These calculated values have been blurred a little, so none is exact

crystal & space group & case & method & remark & result \\
\hline
gallium(III) nitride & - & F substituting for N adjacent to P substituting for N & approximate HSE & - & binding energy (positive if they attract) (Fermi level at the valence band's top) 0.17 eV \\
C & Fd-3m & vacancy of C next to a vacancy of C & approximate HSE & - & binding energy (positive if they attract) (v_C(-1) + v_C(0) → v_C–v_C(-1)) 3.88 eV \\
4H-silicon carbide & - & B substituting for C adjacent to P substituting for C & approximate HSE & - & binding energy (positive if they attract) (Fermi level at the valence band's top) 0.2 eV \\
beta-gallium(III) oxide & C2/m, no. 12 & Fe substituting for Ga adjacent to Sn substituting for Ga & approximate HSE & - & binding energy (positive if they attract) (Fermi level at the conduction band's bottom) 0.46 eV \\
baddeleyite-type hafnia & - & Ba substituting for Hf adjacent to C substituting for O & approximate HSE & the host may rearrange around Ba_Hf–C_O(+6); Ba_Hf–C_O(+6) may not be converged; the host may rearrange around Ba_Hf(0); the host may rearrange around C_O(+6); C_O(+6) may not be converged & binding energy (positive if they attract) (Ba_Hf(0) + C_O(+6) → Ba_Hf–C_O(+6)) 2.01 eV \\
indium(III) phosphide & - & Se substituting for P adjacent to H at an interstitial site & approximate HSE & - & binding energy (positive if they attract) (Fermi level at mid-gap) -0.27 eV \\
silicon & - & substitutional Au adjacent to O at an interstitial site & approximate HSE & - & binding energy (positive if they attract) (Au_Si(0) + O_i(0) → Au_Si–O_i(0)) 0.28 eV \\
ordered Hf$_{0.5}$Zr$_{0.5}$O$_{2}$ & Pc, no. 7 & Sc substituting for Hf adjacent to Sr substituting for Hf, ordered alloy & approximate HSE & the host may rearrange around Sc_Hf–Sr_Hf(+2); the host may rearrange around Sr_Hf(+2) & binding energy (positive if they attract) (Sc_Hf(0) + Sr_Hf(+2) → Sc_Hf–Sr_Hf(+2)) 0.26 eV \\
m-zirconium dioxide & - & La substituting for Zr adjacent to Ta substituting for Zr & approximate HSE & - & binding energy (positive if they attract) (La_Zr(-1) + Ta_Zr(0) → La_Zr–Ta_Zr(-1)) 0.04 eV \\
α-aluminum oxide & R-3c, no. 167 & Si substituting for Al adjacent to Zn substituting for Al & approximate HSE & - & binding energy (positive if they attract) (between neutral defects) 7.36 eV \\
α-quartz SiO2 & P3221 & C on O's site next to Mg on Si's site & approximate HSE & C_O–Mg_Si(-4) may not be converged & binding energy (positive if they attract) (Fermi level at the conduction band's bottom) -3.82 eV \\